Machine-learning estimates, not calculations

wurtzite AlN, C_N-Nb_Al complex | ML-predicted HSE06 (remark: shallow levels aren't counted) | location of ε(0/-1) above the valence band edge: 4.74 eV
monoclinic ZrO2, 1NN complex of an extra O atom between lattice sites with substitutional B on the Zr site | ML-predicted HSE06 | binding energy of the pair in charge state -3: 0.41 eV
rock-salt MgO, Co interstitial next to an O interstitial | ML-predicted HSE06 (remark: shallow levels aren't counted) | thermodynamic charge transition level (-1/-2) from the valence band: 6.21 eV
TaN, Ru_N + V_N complex, WC-type | surrogate r2SCAN | migration enthalpy: 5 eV